Approximate values from a learned model (not calculations):

With ML-r²SCAN+U and PBEsol+U, we obtain for MgCr₃O₈ (No. 12) a phonon contribution to the static permittivity of 5.
With ML-r²SCAN, we obtain for SrSbF₅ (No. 9) a phonon contribution to the static permittivity of 6.
With ML-r²SCAN, we obtain for CeAl₂Cu₉PtO₁₆ (No. 11) a phonon contribution to the static permittivity of 6.
Calculations on Sr₂ZnP₂ (No. 36) with ML-r²SCAN yield a phonon contribution to the static permittivity of 9.
With ML-r²SCAN+U and HSE06, we obtain for Co₂FeTa₂O₈ (No. 15) a phonon contribution to the static permittivity of 11.
With ML-r²SCAN, we obtain for LiInSi₂O₆ (No. 33) a phonon contribution to the static permittivity of 4.5.
With ML-r²SCAN+U and HSE06, we obtain for Ni₂DyMoO₆ (No. 14) a phonon contribution to the static permittivity of 18.
With ML-r²SCAN and HSE06, we obtain for RbNaPuF₆ (No. 163) a phonon contribution to the static permittivity of 3.5.
Calculations on Ba₂CaSnTe₄ (No. 10) with ML-r²SCAN and r²SCAN+rVV10 yield a phonon contribution to the static permittivity of 19.
With ML-r²SCAN, we obtain for K2NaAlP2 (Ibam) a phonon contribution to the static permittivity of 5.
Calculations on Na₂Ba₃V₂O₇F₄ (No. 12) with ML-r²SCAN yield a phonon contribution to the static permittivity of 9.
With ML-r²SCAN and r²SCAN+rVV10, we obtain for CsTlPbBr6 (P312) a phonon contribution to the static permittivity of 4.0.